Output of a DFT surrogate for possibly hypothetical materials

With ML-r2SCAN, we obtain for Y6Si5Se (space group C2/m) a ΔE$_{f}$ of -1.09 eV per atom.